Crystal  Method  Remark  Conduction band offset (insulator relative to the semiconductor) [eV]
GaP covered by amorphous HfO2  ML-r²SCAN with hybrid band edges  a learned potential made the glass; this method failed a lab check  1.52